Estimated by a model fitted to DFT

At the surrogate r2SCAN+rVV10 level, the cubic ScRh3(100)/hexagonal NbN(10-11) interface shows a work of separation of 4.61 J/m².

According to surrogate r2SCAN+rVV10, the rhombohedral PtTe(0001)/cubic DyH2(111) interface has a work of separation of 1.33 J/m².

At the surrogate r2SCAN+rVV10 level, Pm-3m VRh3(110) on R-3c Ni3C(10-14) shows a work of separation of 5.14 J/m².

According to surrogate r2SCAN+rVV10, I4/mmm NbPd3(112) on I4/mcm W5Si3(110) has a work of separation of 4.24 J/m².

According to surrogate r2SCAN+rVV10, the cubic Ca(110)/cubic RuAl(100) interface has a work of separation of 3.09 J/m².

According to surrogate r2SCAN+rVV10, the cubic Nb3Au(110)/rhombohedral RbLaO2(10-14) interface (remark: this method failed a lab check: work of separation) has a work of separation of 1.31 J/m².

According to surrogate r2SCAN+rVV10, the cubic TiPtSn(110)/orthorhombic Ta3N5(001) interface has a work of separation of 2.16 J/m².

According to surrogate r2SCAN+rVV10, the cubic Rh(100)/tetragonal Ti3Ge(110) interface has a work of separation of 5.04 J/m².